Machine-learned estimates follow: all values approximate what the named method would give, and none is a calculation or measurement. Some random noise has been added.

[ML-predicted DFT-HSE06] The binding energy (positive if they attract) (between neutral defects) for the V(Ce)-Ca(Ce) complex in fluorite CeO2 is -0.4 eV.
For reference, the ML-predicted DFT-HSE06 association energy (energy released on pairing) for neutral defects for the Nb-Ga pair (Nb_i–Ga_Si) in zincblende SiGe (an ordered alloy) is about 1.2 eV.
Modelling P on O's site next to interstitial Mn in HfZrO4 (Pc, an ordered alloy) with ML-predicted DFT-HSE06, one finds that the E_b (neutral pair from neutral constituents, positive if bound) is about 3.6 eV.
Our ML-predicted DFT-r2SCAN estimate of the segregation energy (minimum dopant energy over interface sites minus its energy within the semiconductor) for the AuCu3 (relaxed from COD 9013496)/Si(100) interface with the N-on-Si substitution (remark: an idealized interface) is -1.5 eV.
Q: What is the ML-predicted DFT-r2SCAN work of separation for Re(0001) deposited over B at a coverage of 1/3 ML on Mo2N(001) (remark: not checked against measurements)? A: 3.7 J/m2.
With the ML-predicted DFT-HSE06 functional, the complex binding energy for neutral pair from neutral constituents (isolated defects minus complex) for interstitial Cl next to interstitial Hf in zinc-blende ZnSe (F-43m) works out to 3.3 eV.
What does ML-predicted r2SCAN+rVV10 give for the impurity-modified work of separation of Au(001)/MoO2(010) with 5.6e14 H atoms per square centimetre between film and substrate (remark: this method has passed no lab check, and failed one on pairs that react)? 0.4 J/m2.
In ML-predicted DFT-HSE06, the Eb for neutral defects (positive = bound) associated with a nearest-neighbor Ca_In–F_O pair in bixbyite In2O3 is 2.9 eV.
